- amorphous Hf34La32Al20Zr14 oxide: ML-r2SCAN with HSE06's shift (remark: a learned potential made the glass; this method failed a lab check) estimated Tauc gap 5.48 eV
- AlGe2LaO7 [C2], (001) face: ML-r2SCAN+U ionization energy 6.81 eV
- Ti2AlC/Si(111) interface, with S segregated at the interface: ML-r2SCAN interface energy -0.72 J/m²
- FPdCu [P4/nmm]: ML-PBEsol estimated band gap 0.00 eV
- TaVO5 [P212121]: ML-HSE06 estimated band gap 3.77 eV
- Ga2Ge3O18ScTa3 [C2]: ML-HSE06 electronic permittivity 4.13
- O13Sc2Te5 [P-1], (010) face, from the bulk band edges: ML-r2SCAN ionization energy 6.33 eV
- LaOs2Al2 [I4/mmm]: ML-r2SCAN bulk modulus 124 GPa
- cubic lutetium oxide, (111) face: ML-r2SCAN ionization energy 5.65 eV
- TiSe2/monolayer InSe contact: ML-r2SCAN+rVV10 with HSE06 band edges (remark: this method failed a lab check) electron barrier 1.34 eV
- AgLa4OSn [Cmcm], neutral V_O, O-rich: ML-r2SCAN formation energy 6.38 eV
- In0.3125Ga0.6875P/AlAs on GaAs(110): ML-HSE06+SOC (remark: this method failed a lab check) hole barrier from the first layer into the second 0.13 eV
- silver bismuth sulfide [Pnma], (010) face: ML-r2SCAN+rVV10 ionization energy 5.61 eV
- Cu3Au(111) on Sn-ended SrSnO3(010) (orthorhombic perovskite structure): ML-r2SCAN+rVV10 with HSE06 band edges electron barrier 1.11 eV
- stack with a mixed oxide of tantalum (75%) and vanadium (25%) between amorphous SiO2 and amorphous HfO2: ML-r2SCAN (remark: a learned potential made the glass; this method failed a lab check; the HfO2 is largely crystalline) threshold shift -0.285 V
- ordered MgSn0.5Ge0.5N2 [Pmn2_1], V_Sn: ML-r2SCAN with HSE06 band edges (remark: further charges may be stable) transition level above valence band (0/-1) 2.19 eV